All values below are estimates from a machine-learned model of what the named method would give, not calculations or measurements. Some random noise has been added.

Note on titanium monosilicide (210) covered first with 11.7 B atoms per square nanometre and then with CuAu(101) (remark: this method has passed no lab check, and failed one on pairs that react): work of separation (relaxed separated slabs minus the joined interface, per unit area, with the impurity on its preferred side) with surrogate r²SCAN+rVV10 is 2.6 J/m².
The pair binding energy (positive if bound) for neutral defects obtained with surrogate HSE06 for interstitial F paired with interstitial W in hexagonal BN is 3.40 eV.
The predicted capture energy (drop in energy on adding one neutral interstitial to the neutral cluster) for the complex formed when a single H interstitial joins a vacancy whose nearest neighbours include two Mg in Si, using surrogate HSE06, is 1.77 eV.
Property: relaxed adhesion energy (work per area to split the interface, minimized over which surface keeps the impurity); system: an overlayer of rhenium(0001) on rutile-structured titanium dioxide (101) with 1.2e15 F atoms per square centimetre at the buried interface (remark: this method failed a lab check: a work of adhesion's change between two substrates); surrogate r²SCAN+rVV10 value: 0.8 J/m².
What does surrogate HSE06 give for the pairing energy (neutral defects, positive means attraction) of the vacancy–molybdenum complex (V_{Se}–Mo_{Zn}) in zincblende zinc selenide? about 0.9 eV.
Note that the surrogate r²SCAN interface segregation energy (referenced to the dopant inside the semiconductor, negative if the best interface site attracts it) for an extra Li atom between lattice sites at the germanium(110) face beneath a layer of beryllium (hcp) (remark: an idealized interface) is -0.7 eV.
At the surrogate r²SCAN level, the segregation energy (final minus initial energy as the dopant leaves the semiconductor interior for the best interface site) for the rhenium/silicon(111) interface with an interstitial W atom (remark: an idealized interface) is -2.72 eV.
When interstitial Al next to interstitial Zn in zinc-blende SiGe (F-43m, an ordered alloy) is treated with surrogate HSE06, the complex binding energy (neutral defects, > 0 is attractive) is 1.2 eV.
Q: What is the surrogate r²SCAN solute segregation energy (energy with the dopant at its preferred interface site less that with it in the semiconductor) for the As-on-Si substitution at the junction of Mo3Ge (A15) and SiGe(110) (remark: an idealized interface)? A: about -0.8 eV.
Applied to substitutional O on the Se site complexed with substitutional Ti on the W site in 2H-WSe2 (P63/mmc), surrogate HSE06 gives the E_b (positive if bound) for neutral defects as 0.3 eV.
The surrogate r²SCAN functional places the interface segregation energy (referenced to the dopant inside the semiconductor, negative if the best interface site attracts it) for the Hf5Ge3/germanium(111) heterointerface hosting an interstitial Co atom (remark: an idealized interface) at -2.3 eV.
Checked the surrogate HSE06 binding energy (positive if they attract) (between neutral defects) for Nb on Al's site next to Pt on Al's site in α-Al2O3 (R-3c) and got about 1.6 eV.
The surrogate HSE06 number for the binding energy for neutral defects (positive = bound) of In replacing La adjacent to vanadium at an interstitial site in A-La2O3 is 2.32 eV.
What does surrogate r²SCAN give for the relaxed work of separation (impurity left on the energetically preferred surface) of the gold(001)/molybdenum diboride (10-14) stack with 8.6 atoms of N per square nanometre between the layers (remark: not checked against measurements)? 0.70 J/m².
Surrogate HSE06 predicts the Eb for neutral defects (> 0 is attractive) for a substitutional Pt atom next to an interstitial S atom in diamond cubic elemental silicon to be 1.2 eV.
Density functional theory with surrogate r²SCAN puts the solute segregation energy (energy with the dopant at its preferred interface site less that with it in the semiconductor) for an interstitial Na atom at the interface of osmium on germanium(111) (remark: an idealized interface) at about -1.37 eV.
The surrogate HSE06 functional places the complex binding energy (positive means attraction) for neutral defects for a nearest-neighbor Fe<sub>i</sub>–Al<sub>Si</sub> pair in zinc-blende Si<sub>0.5</sub>Ge<sub>0.5</sub> (No. 216, chemically ordered alloy) at about 1.4 eV.
